Machine-learning estimates, not calculations

surrogate r²SCAN+rVV10 predicts that Pm-3m BaSnO3(100) on F-43m NbFeSb(100) has a W_sep of 2.43 J m⁻².

surrogate r²SCAN+rVV10 predicts that a Li(110)/Re-ended ReB2(0001) stack (remark: this method has passed no lab check, and failed one on pairs that react) has a W_sep of 2.29 J m⁻².

surrogate r²SCAN+rVV10 predicts that a Mg(0001)/Mo-ended SrMoO3(001) stack (remark: this method has passed no lab check, and failed one on pairs that react) has a W_sep of 1.52 J m⁻².

surrogate r²SCAN+rVV10 gives a La(001)/W2C(101) stack (remark: this method has passed no lab check, and failed one on pairs that react) a W_sep of 3.29 J m⁻².

surrogate r²SCAN+rVV10 predicts that PtSb(10-11) on a Pt2Ge(10-10) substrate has a W_sep of 2.49 J m⁻².

surrogate r²SCAN+rVV10 gives CoGe(001) on a FeSe2(101) substrate (remark: this method failed a lab check: work of separation) a W_sep of 2 J m⁻².

surrogate r²SCAN+rVV10 predicts that ZrN(100) on a SrZnO2(100) substrate (remark: this method failed a lab check: work of separation) has a W_sep of 1.3 J m⁻².

surrogate r²SCAN+rVV10 gives Fd-3m NdPt2(111) on P63/mmc AlTi4N3(0001) a W_sep of 3.84 J m⁻².

surrogate r²SCAN+rVV10 predicts that a Pd(001)/LiTaO3(11−20) stack (remark: this method failed a lab check: a work of adhesion's change between two substrates) has a W_sep of 1.12 J m⁻².

surrogate r²SCAN+rVV10 gives a Li(110)/LaPO4(001) stack (remark: this method failed a lab check: a work of adhesion's change between two substrates) a W_sep of 1.1 J m⁻².

surrogate r²SCAN+rVV10 gives Ti4O5(101) on an Ag3AsS4(010) substrate (remark: this method failed a lab check: work of separation) a W_sep of 3.63 J m⁻².

surrogate r²SCAN+rVV10 gives hexagonal C(0001) on a Ta(110) substrate a W_sep of 1.34 J m⁻².

surrogate r²SCAN+rVV10 gives TiB(001) on an Ir3Ge7(100) substrate a W_sep of 3.39 J m⁻².

surrogate r²SCAN+rVV10 predicts that an Ag(001)/W2C(101) stack (remark: this method has passed no lab check, and failed one on pairs that react) has a W_sep of 2.63 J m⁻².

surrogate r²SCAN+rVV10 gives Pt2Ge3(100) on an YNiBi(110) substrate (remark: this method failed a lab check: work of separation) a W_sep of 2.29 J m⁻².

surrogate r²SCAN+rVV10 predicts that LuPd(110) on a Ti5Si4(101) substrate has a W_sep of 2.93 J m⁻².

surrogate r²SCAN+rVV10 gives NiSb(10-11) on a rhombohedral CuAlO2(01-12) substrate (remark: this method failed a lab check: work of separation) a W_sep of 1.23 J m⁻².

surrogate r²SCAN+rVV10 predicts that PbS(100) on a SrZn2As2(10-11) substrate has a W_sep of 0.74 J m⁻².

surrogate r²SCAN+rVV10 predicts that body-centered cubic W(110) on a RbCl(100) substrate (remark: this method failed a lab check: work of separation) has a W_sep of 0.33 J m⁻².

surrogate r²SCAN+rVV10 gives R3m NiS(10-11) on Fddd TiSi2(111) a W_sep of 2.04 J m⁻².

surrogate r²SCAN+rVV10 predicts that V(100) on a CoSn(10-10) substrate has a W_sep of 3.78 J m⁻².

surrogate r²SCAN+rVV10 gives Ba(110) on La2SiO5(−101) (X1 oxyorthosilicate structure) (remark: this method failed a lab check: a work of adhesion's change between two substrates) a W_sep of 0.7 J m⁻².

surrogate r²SCAN+rVV10 gives Nb3Se4(10-10) on a TmAu(110) substrate a W_sep of 2 J m⁻².

surrogate r²SCAN+rVV10 gives TaRu(110) on an YZn(110) substrate a W_sep of 3.38 J m⁻².

surrogate r²SCAN+rVV10 predicts that MoSi2(001) on a Na(100) substrate has a W_sep of 1.44 J m⁻².

surrogate r²SCAN+rVV10 gives Ca(111) on a RbHoO2(0001) substrate (remark: this method failed a lab check: work of separation) a W_sep of 0.17 J m⁻².

surrogate r²SCAN+rVV10 predicts that V(110) on a Cu3Sn(100) substrate has a W_sep of 3.98 J m⁻².

surrogate r²SCAN+rVV10 predicts that HoTl(111) on an IrGe(011) substrate has a W_sep of 2.92 J m⁻².

surrogate r²SCAN+rVV10 gives Ir3Si4(100) on a Zr3Te(100) substrate a W_sep of 3.47 J m⁻².

surrogate r²SCAN+rVV10 gives P42/mnm TaO2(101) on Pm-3m FeNi3(111) a W_sep of 2.89 J m⁻².

surrogate r²SCAN+rVV10 gives InN(10-10) on a RuP2(010) substrate a W_sep of 2.04 J m⁻².

surrogate r²SCAN+rVV10 predicts that PdCoO2(01-12) on a CaNb2O4(010) substrate (remark: this method failed a lab check: work of separation) has a W_sep of 1.51 J m⁻².